Surrogate-model predictions

Task: estimate the estimated r2SCAN+rVV10 result for P63/mmc Tl(10-11) on Fm-3m Rh2P(111).
Answer: work of interfacial separation 1.8 J/m2

Q: What does estimated r2SCAN+rVV10 give for a TbMg (100)/LaPd3 (100) stack?
A: The work of interfacial separation is 3.4 J/m2.

Q: What does estimated r2SCAN+rVV10 give for a Gd3BiO3 (100)/KZnF3 (100) stack?
A: The work of interfacial separation is 1.1 J/m2.

Task: estimate the estimated r2SCAN+rVV10 result for a CuS2 (100)/YSe (100) stack.
Answer: work of interfacial separation 2 J/m2